CNa<sub>2</sub> (P6<sub>3</sub>/mmc) by ML-DFT (r2SCAN) => resistivity at 300 K 7.3 μΩ cm
TaV<sub>21</sub>Si<sub>7</sub>SeS<sub>15</sub> (Immm) by ML-DFT (r2SCAN) => resistivity at 300 K 126 μΩ cm
TbNiAl (P4<sub>1</sub>) by ML-DFT (r2SCAN) => resistivity at 300 K 69 μΩ cm
TiWN<sub>2</sub> (Imm2) by ML-DFT (r2SCAN) => resistivity at 300 K 23.4 μΩ cm